Machine-learning estimates, not calculations

With estimated r²SCAN+rVV10, we obtain for the Cu(110)/As2Te3(100) interface (remark: this method failed a lab check: work of separation) a work of separation of 1.1 J/m².
Calculations on the Dy(10-11)/PdGe(111) interface with estimated r²SCAN+rVV10 yield a work of separation of 3.4 J/m².
With estimated r²SCAN+rVV10, we obtain for the CdTe(110)/rhombohedral LaAlO3(10-14) interface a work of separation of 0.5 J/m².
With estimated r²SCAN+rVV10, we obtain for P63/mmc TiSe(10-10) on Pm-3m HfRu(110) a work of separation of 2.3 J/m².